Machine-learning estimates, not calculations

With estimated r2SCAN+rVV10, we obtain for a film of Mo₂N(101) on RbNdSe₂(101̄4) (remark: this method failed a lab check: work of separation) a work of separation (WoS) of 1.73 J m-2.
Calculations on a film of Co₂FeAl(100) on PtIn₂(111) with estimated r2SCAN+rVV10 yield a work of separation (WoS) of 2.32 J m-2.
With estimated r2SCAN+rVV10, we obtain for a film of Mg(0001) on K₂Se(111) (remark: this method failed a lab check: work of separation) a work of separation (WoS) of 0.29 J m-2.
With estimated r2SCAN+rVV10, we obtain for Fm-3m Ir(111) on C2/m ZnV2O6(001) (remark: this method failed a lab check: work of separation) a work of separation (WoS) of 1.3 J m-2.